A fitted model's guesses for real and hypothetical materials.

[ML-r2SCAN meta-GGA] tetragonal CaCo2Ni5AgPd4 (space group P-42m): ωp = 4.34 eV
[ML-r2SCAN meta-GGA] triclinic Mg2In3Ga4 (space group P-1): ωp = 6.82 eV
[ML-r2SCAN meta-GGA] orthorhombic La12Pd5Al (space group Immm): ωp = 1.83 eV
[ML-r2SCAN meta-GGA] tetragonal YCd11 (space group I41/amd): ωp = 3.74 eV
[ML-r2SCAN meta-GGA] rhombohedral ZnAl5Si (space group R3m): ωp = 9.44 eV
[ML-r2SCAN meta-GGA] Zr13Sc11Ga36Ru12 (space group Pm): ωp = 1.80 eV
[ML-r2SCAN meta-GGA] monoclinic Cr4ZnAlC2 (space group P2/m): ωp = 2.01 eV
[ML-r2SCAN meta-GGA] monoclinic TiTa2Nb2 (space group C2/m): ωp = 5.58 eV
[ML-r2SCAN+rVV10] Y6Si2TlTe3 (space group C2/m): ωp = 2.32 eV
[ML-r2SCAN+rVV10] GeSbPSe (space group R3m): ωp = 1.67 eV
[ML-r2SCAN meta-GGA] Ca10Mg2Al3Zn20In15 (space group I-4m2): ωp = 3.86 eV
[ML-r2SCAN meta-GGA] orthorhombic Mn3Pd3Pt2 (space group Cmmm): ωp = 3.91 eV
[ML-r2SCAN meta-GGA] CuNb4In (space group C2/m): ωp = 4.10 eV
[ML-r2SCAN meta-GGA] trigonal RhAl2Zn5 (space group P-3m1): ωp = 5.85 eV
[ML-r2SCAN meta-GGA] CaLa2Ga2 (space group Pmc21): ωp = 1.57 eV
[ML-r2SCAN meta-GGA] rhombohedral TiPd5Sn (space group R32): ωp = 2.59 eV